Properties predicted by machine learning for materials that may not exist (not calculations).

ML-r2SCAN+rVV10 with HSE06 band edges run on monolayer antimonene on Mg(0001) (remark: this method failed a lab check) finished: electron barrier = 0.67 eV